These calculated values have been blurred a little, so none is exact.

When a defect pair of a substitutional Ge impurity at the Si site and a substitutional C impurity at the Si site (Ge_Si–C_Si) in low quartz (silicon dioxide) is treated with approximate PBE0, the binding energy Eb (positive if bound) for C_Si[+1] + Ge_Si[0] → (C_Si-Ge_Si)[+1] is -0.25 eV.
Entry for Pb(001) on ZrSiO4(101) (zircon structure): approximate r2SCAN+rVV10 with HSE06 band edges Schottky barrier to the conduction band = about 2.56 eV.
Going by approximate hybrid DFT (HSE06), the (+4/+3) charge transition level above the VBM for a defect pair of a substitutional Y impurity at the Hf site and a substitutional N impurity at the O site (Y_Hf–N_O) in monoclinic hafnium dioxide should be 0.5 eV.
Note on migration of the Ge_Ta–v_Ta pair in Ta (tantalum metal) (No. 229, bcc): E_bind of the vacancy-impurity complex (attractive if > 0) with approximate DFT (r2SCAN) is about 0.50 eV.
The binding energy Eb (positive if bound) for Ag_Zn[+1] + Mg_Zn[0] → (Ag_Zn-Mg_Zn)[+1] for Ag on Zn's site next to Mg on Zn's site in wurtzite ZnO (P63mc), according to approximate DFT (r2SCAN), is about -0.12 eV.
The free energy change per solute atom on segregation from the bulk to grain boundaries obtained with approximate DFT (r2SCAN) for Au alloyed with Zr (T = 450 K) is about -0.50 eV.
